# Learned estimates of DFT results (not calculations)

Calculations on a (112)-oriented Fe3Rh4P surface (P4/mmm, no. 123) with ML-r2SCAN yield a r²SCAN adsorption energy of Cl of -1.61 eV.
Calculations on a (01-11)-oriented LaYSc2S2O4 surface (P3m1, no. 156) with ML-RPBE yield a ΔE_C (RPBE) of 4.51 eV.
Calculations on a (0001)-oriented Nb3V2Ge3 surface (P63/mcm, no. 193) with ML-r2SCAN yield a r²SCAN adsorption energy of OH of -2.09 eV.
With an ML model of the study of adsorption in HSE06+D4 (starting from r2SCAN's structures), we obtain for a (112)-oriented Na4WSe4S surface (P4/nmm, no. 129) an energy of adsorption of hydrogen from D4-corrected HSE06 of 0.04 eV.
Calculations on a (010)-oriented Sc5ZrC6 surface (C2/m, no. 12) with ML-RPBE yield a RPBE-calculated adsorption energy E_ads for OH of -1.88 eV.
Calculations on the (01-1) surface of BaLuCuSe2S (P-1) with ML-r2SCAN yield a r²SCAN adsorption energy of S of 0.07 eV.
With an ML model of the study of adsorption in HSE06 (starting from r2SCAN+rVV10's structures), we obtain for the (101) surface of Cs2Cd3Te4 (Pnma) an O adsorption energy (HSE06) of 1.91 eV.
Calculations on a (001)-oriented Sc2RbSb3 surface (P-4m2, no. 115) with ML-RPBE yield a ΔE_H (RPBE) of 0.29 eV.
With ML-r2SCAN, we obtain for the (100) surface of CrV2O3 (P4/mmm) a r²SCAN adsorption energy of C of 2.40 eV.
With ML-RPBE, we obtain for a (001)-oriented KC4 surface (Pmma, no. 51) a ΔE_H (RPBE) of 0.03 eV.
With an ML model of the study of adsorption in HSE06 (starting from r2SCAN's structures), we obtain for a (100)-oriented Hf3Pd5 surface (P4/mmm, no. 123) a H adsorption energy (HSE06) of -0.79 eV.
Calculations on a (11-1)-oriented Co2Zn3Sb4 surface (P21, no. 4) with an ML model of the study of adsorption in HSE06+D4 (starting from r2SCAN+rVV10's structures) yield an adsorption energy E_ads of CO calculated using HSE06 with the D4 dispersion correction of -1.72 eV.
With ML-RPBE, we obtain for a (001)-oriented SrSnO2 surface (Pmmn, no. 59) a ΔE_H (RPBE) of 0.04 eV.
Calculations on the (010) surface of Rh2TaGe (Cmcm) with an ML model of the study of adsorption in HSE06 (starting from r2SCAN's structures) yield a ΔE_ads(NH3) at the HSE06 level of -0.82 eV.
Calculations on a (100)-oriented Hf10Ga10Si2B surface (I4/mmm, no. 139) with ML-r2SCAN yield a r²SCAN adsorption energy of C of 1.18 eV.
With ML-RPBE, we obtain for the (20-21) surface of Co3Rh2Pt (P6322) a ΔE_H (RPBE) of -0.40 eV.
Calculations on the (102) surface of Ca2ScZn6Sn2Ge (P4/mmm) with ML-RPBE yield a ΔE_N (RPBE) of -0.30 eV.
With ML-r2SCAN, we obtain for a (001)-oriented GdLaPt surface (Pnma, no. 62) a r²SCAN adsorption energy of H of -0.83 eV.
With ML-RPBE, we obtain for the (201) surface of RaBa(O2)2 (Cmmm) a ΔE_O (RPBE) of 2.00 eV.
With an ML model of the study of adsorption in HSE06+D4 (starting from r2SCAN's structures), we obtain for a (10-11)-oriented Ag12CdS6 surface (R-3, no. 148) an adsorption energy E_ads of CO calculated using HSE06 with the D4 dispersion correction of -0.40 eV.
Calculations on a (015)-oriented BaIr2In5 surface (Immm, no. 71) with an ML model of the study of adsorption in HSE06+D4 (starting from r2SCAN's structures) yield an adsorption energy E_ads of CO calculated using HSE06 with the D4 dispersion correction of -2.33 eV.
Calculations on the (101) surface of Nb12NiGa3 (Pmmm) with ML-r2SCAN yield a r²SCAN adsorption energy of O of -2.75 eV.
With an ML model of the study of adsorption in HSE06+D4 (starting from r2SCAN+rVV10's structures), we obtain for a (010)-oriented SnIn2SiN4 surface (Pmn21, no. 31) an energy of adsorption of oxygen from D4-corrected HSE06 of 1.79 eV.
Calculations on the (2-1-11) surface of MgZnGe2As4 (P3) with ML-RPBE yield a ΔE_H (RPBE) of -0.10 eV.